Machine-learning estimates for possibly hypothetical materials

crystal	symmetry	method	elastic constant (C66) [GPa]
orthorhombic Zn2In2Ga6CoRh	Cmmm, No. 65	ML-r2SCAN meta-GGA	33.4
tetragonal GdNb3GaSi3W2	I4/mmm, No. 139	ML-r2SCAN meta-GGA	129.7
monoclinic YMn2Fe3Mo12	P2, No. 3	ML-r2SCAN meta-GGA	78.9
monoclinic Pd3Cu4Zn2	C2/m, No. 12	ML-r2SCAN meta-GGA	80.6
tetragonal Ti4Sb3Al	P4/mmm, No. 123	ML-r2SCAN meta-GGA	73.1
tetragonal Cr9CoSi6	I4/m, No. 87	ML-r2SCAN meta-GGA	124.2
orthorhombic Sr2AuBi2	Immm, No. 71	ML-r2SCAN+rVV10	25.3
orthorhombic Hf3Ca4Ge2Sn2	Immm, No. 71	ML-r2SCAN meta-GGA	48.3
monoclinic GaSbS4	P2/m, No. 10	ML-r2SCAN+rVV10	49.9
La3IrAu	Cmcm	ML-r2SCAN meta-GGA	15.4
BaMgCo4P4	Ama2	ML-r2SCAN meta-GGA	70.4
Ti4Be5Cr6Si8	Cm	ML-r2SCAN meta-GGA	128.1
tetragonal PrAl5GaPtAu	P4/mmm, No. 123	ML-r2SCAN meta-GGA	57.2
HfTi2Zn10	Pm	ML-r2SCAN meta-GGA	62.5
tetragonal HfZrNiAgN	P4/mmm, No. 123	ML-r2SCAN meta-GGA	83.4
tetragonal Cu3GaAl2	P4/mmm, No. 123	ML-r2SCAN meta-GGA	75.7
OGaPt2	Cmcm	ML-r2SCAN meta-GGA	52.7
Zr3MoFe4	P4/mmm	ML-r2SCAN meta-GGA	42.1
tetragonal KLi3Cr2O8	I4/mmm, No. 139	ML-r2SCAN meta-GGA	24.9
orthorhombic Ca4AgCu3	Pmm2, No. 25	ML-r2SCAN meta-GGA	22.6
tetragonal Ca3HfNi4	P4/mmm, No. 123	ML-r2SCAN meta-GGA	33.8
La6IrI10	P-1	ML-r2SCAN+rVV10	9.4
monoclinic Ca3NiH3	C2/m, No. 12	ML-r2SCAN meta-GGA	22.4
orthorhombic NaMnBr3	Pnma, No. 62	ML-r2SCAN+U+rVV10	16.0
triclinic C16H28Co2B2O22P4	P-1, No. 2	ML-r2SCAN+rVV10	11.9
orthorhombic YCO3	Pbcm, No. 57	ML-r2SCAN meta-GGA	51.4
orthorhombic TiSnO4	Pna2_1, No. 33	ML-r2SCAN+U	124.2
orthorhombic rubidium zirconate	Cmcm, No. 63	ML-r2SCAN meta-GGA	15.3
orthorhombic ErRhAl2	Cmcm, No. 63	ML-r2SCAN meta-GGA	38.2
orthorhombic TiRhP	Pnma, No. 62	ML-r2SCAN meta-GGA	132.1
triclinic SrWO2N	P1, No. 1	ML-r2SCAN meta-GGA	113.3
monoclinic NbWSbS3	Pm, No. 6	ML-r2SCAN+rVV10	56.3